Estimates for ideal, clean interfaces

ML-predicted r2SCAN+rVV10 gives YB₆(110) on an YbPd(110) substrate a work of separation of 2.6 J/m².

ML-predicted r2SCAN+rVV10 gives R32 Ni3S2(21-31) on Im-3m Nb(111) a work of separation of 3.6 J/m².